formula  space group  case  method  remark  result
Hf7Zr22TaW3N33  Cm  neutral point defect V_{N}, μ_N at the N-rich limit  ML-DFT-r2SCAN  -  defect formation enthalpy ΔHf 0.68 eV
Co2Si on BAs(001)  -  -  ML-DFT-r2SCAN  -  interface energy E_int 1.56 J/m2
Sc23As21Se56 glass  -  -  ML-r2SCAN+rVV10  a learned potential made the glass  formation energy per atom -0.82 eV per atom
WSb2O6  P1  -  ML-DFT-HSE06  -  high-frequency relative permittivity 5.05
MgO (magnesium oxide)  P63mc  (11-20) surface plane  ML-RPBE  -  adsorption energy of CO calculated with the RPBE functional -0.55 eV
C40H38Si22 glass (2.379 g/cm3)  -  -  ML-r2SCAN+rVV10  a learned potential made the glass  E-modulus 190 GPa
P4/mbm V3B2 (100) deposited on Ia-3d Y3Al5O12 (110)  -  -  ML-r2SCAN+rVV10 with HSE06 band edges  this method failed a lab check  n-type Schottky barrier 1.52 eV
Ru2I2BrCl3  Pm  -  ML-r2SCAN+rVV10  -  enthalpy of formation -0.52 eV per atom
Mg3WO6 (magnesium tungsten oxide)  R-3  -  ML-DFT-r2SCAN  -  electronic contribution to the dielectric constant from r2SCAN 3.83
In0.5Al0.5As0.5625Sb0.4375/Hg0.5Zn0.5S0.3125Se0.6875 heterojunction on a (110) GaAs0.625Sb0.375 substrate  -  -  ML-HSE06 with spin–orbit coupling  this method failed a lab check  valence-band edge of In0.5Al0.5As0.5625Sb0.4375 above that of Hg0.5Zn0.5S0.3125Se0.6875 1.01 eV
(0001) ordered Ba0.5Ca0.5S surface  P-3m1  -  an ML model of the study of adsorption in HSE06+D4 (starting from r2SCAN's structures)  -  ΔE_ads(CO) at the HSE06-D4 level -0.52 eV
RbLiHfS3 (rubidium lithium hafnium sulfide)  Cmcm  -  ML-DFT-r2SCAN  -  high-frequency relative permittivity 5.15
NaAuI4 (sodium gold iodide)  P21/c  -  ML-r2SCAN+rVV10  -  electron effective mass 0.87 mₑ
Mg3(ErO3)2  Pnnm  migration of the magnesium vacancy, ion charge: 2, path: the easiest  ML-r2SCAN+U on a learned potential's paths  -  diffusion energy barrier 1.20 eV
CrBe3  Pm-3m  (110) surface  ML-DFT-r2SCAN  -  γ_surf 2.86 J/m2
ZnAl2F12 (zinc aluminum fluoride)  P-1  -  ML-r2SCAN+U+rVV10 and HSE06  -  static dielectric constant 5.04
YCrO3 (yttrium chromium oxide)  I4122  -  ML-r2SCAN+U and HSE06  -  high-frequency relative permittivity 4.42
Sb11Ge10Te79 glass  -  -  ML-r2SCAN+D3  a learned potential made the glass  estimated electronic band gap ignoring tail states 0.88 eV
SrSnP (strontium tin phosphide)  P4/nmm  -  ML-PBEsol with spin–orbit coupling  -  electrical resistivity at 300 K 40.7 μΩ·cm
TiFe3SnO8  C2/m  -  ML-DFT-r2SCAN  -  electronic contribution to the dielectric constant from r2SCAN 6.17
Pd16Si3 (palladium silicide)  C2/c  (100) surface plane  ML-RPBE  -  work function φ 4.61 eV
VTe2/ML ZrS2 contact  -  -  ML-r2SCAN+rVV10  -  work of separation without relaxation 0.28 J/m2
Ti2HN3  P63/mcm  (0001) surface  ML-r2SCAN+rVV10  -  VBM depth below vacuum 3.85 eV
Ti-In-Mo-Ru compound TiInMoRu  Fm-3m  -  ML-DFT-r2SCAN  -  bulk modulus 188 GPa
P6/mmm SrPd5 (10-10)/P-3m1 PtSe2 (0001) junction  -  -  ML-r2SCAN+rVV10  this method failed a lab check  W_sep 1.71 J/m2
Pt-Au compound Pt2Au  Immm  (013) surface plane  ML-DFT-r2SCAN  -  γ_surf 1.41 J/m2
Cs2KAs (cesium potassium arsenide)  P63/mmc  -  ML-r2SCAN+rVV10  -  effective mass of holes 2.35 mₑ
a-Ti0.6B0.4O1.31N0.33 gate dielectric on Ge7Sn  -  -  ML-r2SCAN with hybrid band edges  a learned potential made the glass; this method failed a lab check  electron tunneling barrier 1.68 eV
CdSnAsP  I212121  -  ML-DFT-HSE06  -  estimated electronic band gap 0.72 eV
Zr-Al-V-Ga compound Zr3Al4VGa8  Imm2  -  ML-DFT-r2SCAN  -  estimated electronic band gap 0.00 eV
(100) K2Sr(O2)3 surface  C2/c  -  ML-DFT-r2SCAN  -  VBM depth below vacuum 3.65 eV
Ge34Se66 glass  -  -  ML-r2SCAN+D3  a learned potential made the glass  formation energy per atom -0.17 eV per atom